Estimates, from a fitted model

# ML-estimated formation enthalpy [eV atom⁻¹]; ML-estimated Debye temperature [K]; ML-estimated bulk modulus [GPa]; ML-estimated volume per atom [Å³]
ordered Sn0.5Ge0.5O2, -1.96 610 223 10.64
La2.85Mg7In4Sm0.15, -0.37 260 48.3 26.3
BiISe0.86S0.14, -0.36 130 23.3 31.7
Y3Bi5O12 (yttrium bismuth oxide), -2.26 310 75 16.01
SrMgGe2O6, -2.59 470 99 12.48
Rb8SiS6 (space group No. 216), -1.32 170 20.0 32.6
V2Ga intermetallic, -0.21 470 151 14.04
K4CrIr2Cl15, -1.39 160 15.2 26.0
NaPrO2 (sodium praseodymium oxide), -2.94 390 85 15.32
B(SbS2)2, -0.35 200 20.1 23.0
CoGa2 intermetallic, -0.26 410 128 14.31
RbCa2 intermetallic, -0.01 140 9.2 54.3
K3PO4 (tripotassium phosphate), -2.52 340 38.9 16.42
NaTb2Nb3O11 (sodium terbium niobium oxide), -3.20 450 142 12.52
Ag10Co4O9 (silver cobalt oxide), -0.62 220 111 12.82
ScFeF6 (scandium iron fluoride), -3.39 380 16.3 14.38
BaMoS4 (barium molybdenum sulfide), -1.19 200 30.2 27.1
YbMn2 intermetallic, -0.10 260 67 18.07
Cu26Ge3S20, -0.30 290 80 16.22
BaCuCl4 (barium copper chloride), -1.85 190 26.8 26.0
Sr2HfO2, -2.45 310 86 19.25
YbPd2 intermetallic, -0.84 210 133 17.73
Ni2N6 (nickel nitride) (space group No. 14), 0.51 470 72 10.76
Ti7As4 (titanium arsenide), -0.96 380 136 16.00